Within ML-r2SCAN meta-GGA, glassy Si42Ta8W6Zr44 (remark: a learned potential made the glass) is found to have a formation energy of -0.54 eV/atom.
amorphous Co69B21Hf5Ni5 was studied in ML-r2SCAN meta-GGA (remark: a learned potential made the glass), where its formation energy equals -0.03 eV/atom.
Within ML-r2SCAN+rVV10, glassy Si0.49H0.33B0.18 (1.761 g/cm3) (remark: a learned potential made the glass) is found to have a formation energy of 0.19 eV/atom.
Within ML-r2SCAN meta-GGA, a-Ti20Y58Zr22 (remark: a learned potential made the glass) is found to have a formation energy of 0.21 eV/atom.